Values estimated by a neural network:

Q: What does ML-DFT (r2SCAN) give for NbV₄FeSiC₂ (Amm2, orthorhombic)?
A: The estimated band gap is 0.00 eV.

Q: What does ML-DFT (r2SCAN) give for HgAl₂Hf₃O₁₀ (P-1, triclinic) (remark: without LO-TO splitting)?
A: The top optical phonon is 825 cm-1.

Task: estimate the ML-DFT (r2SCAN) result for amorphous Sn49Ga36Zn15 oxide (remark: a learned potential made the glass).
Answer: static dielectric constant 13.7

Task: estimate the ML-r2SCAN+rVV10 result for a stack of two Rh₃S₂ monolayers (remark: this method failed a lab check).
Answer: work of separation 0.494 J/m²